Estimated by a model fitted to DFT

[surrogate r2SCAN meta-GGA] hexagonal TaN (P-6m2), vacancy-assisted diffusion of substitutional boron on tantalum sites, WC-type: migration barrier = 3.08 eV